ML-r²SCAN+rVV10 with HSE06 band edges predicts that Fm-3m PbS(111) on I4/mmm Bi2O2Se(101) has a valence band offset E_v(PbS) − E_v(Bi2O2Se) of 1.10 eV.
ML-r²SCAN+rVV10 gives LiIn2PTe2 in I-4m2 a modulus of rigidity of 16.6 GPa.